crystal; symmetry; method; optical dielectric constant
cubic Sc₂Al₃CoTcO₁₁; I4̄3m; ML-r2SCANh; 4.20
rhombohedral Rb₄CdI₆; R3̄c; ML-HSE06; 3.26
monoclinic Ca₂OBr₂; P2₁/m; ML-r2SCAN and HSE06; 3.18
K3CdPu2O9; Cm; ML-HSE06; 4.15